Surrogate-model predictions

film of ZnSe(110) on Cu3NbS4(110) by surrogate r2SCAN+rVV10 → W_sep 0.74 J m-2
P63/m Nb3Se4(10-10) on Pmc21 ScAlN2(110) [wurtzite (10-10)] by surrogate r2SCAN+rVV10 (remark: this method failed a lab check: work of separation) → W_sep 1.81 J m-2
film of Zn(0001) on Ca(110) by surrogate r2SCAN+rVV10 → W_sep 1.58 J m-2
film of Na(110) on ThRh3(100) by surrogate r2SCAN+rVV10 → W_sep 1.7 J m-2
Fm-3m Cu(100) on Fm-3m NbC(100) by surrogate r2SCAN+rVV10 → W_sep 2.34 J m-2
film of Ta4N5(001) on TaMoN(001) by surrogate r2SCAN+rVV10 → W_sep 1.87 J m-2
P63/mmc Pt2Si3(0001) on R-3m As(0001) by surrogate r2SCAN+rVV10 → W_sep 1.71 J m-2
film of Cu2SiSe3(010) on Ga2Se3(010) by surrogate r2SCAN+rVV10 → W_sep 1.07 J m-2
film of ThP(100) on Sb2AsS2(20-1) by surrogate r2SCAN+rVV10 (remark: this method failed a lab check: work of separation) → W_sep 0.79 J m-2
I41/amd Sn(110) on Fm-3m Xe(100) by surrogate r2SCAN+rVV10 (remark: this method failed a lab check: work of separation) → W_sep 0.18 J m-2
film of In(001) on Ca3PN(100) by surrogate r2SCAN+rVV10 (remark: this method failed a lab check: work of separation) → W_sep 1.15 J m-2
film of CoSi(100) on SrHg(110) by surrogate r2SCAN+rVV10 → W_sep 2.02 J m-2
film of Mo3Si(100) on Pt2Ge(10-11) by surrogate r2SCAN+rVV10 → W_sep 4.18 J m-2
film of LaTe(100) on Hf2Si(001) by surrogate r2SCAN+rVV10 → W_sep 1.81 J m-2
Zr(0001)/Sr-terminated orthorhombic perovskite-type SrHfO3(010) interface by surrogate r2SCAN+rVV10 (remark: this method failed a lab check: a work of adhesion's change between two substrates) → W_sep 1.62 J m-2
P63/mmc Ru(10-11) on P4/nmm LaOBr(001) by surrogate r2SCAN+rVV10 (remark: this method failed a lab check: work of separation) → W_sep 0.57 J m-2